Surrogate-model predictions for real and hypothetical materials (not first-principles results)

tetragonal ZrHfTi2N (space group P4/mmm) | ML-r2SCAN | imaginary part of the interband dielectric function at 2 eV 21
BaCuSb2 (space group Pmm2) | ML-r2SCAN | imaginary part of the interband dielectric function at 2 eV 8
monoclinic Ga4InBa3 (space group C2/m) | ML-r2SCAN | imaginary part of the interband dielectric function at 2 eV 16
orthorhombic Sn5Co4 (space group Cmcm) | ML-r2SCAN | imaginary part of the interband dielectric function at 2 eV 19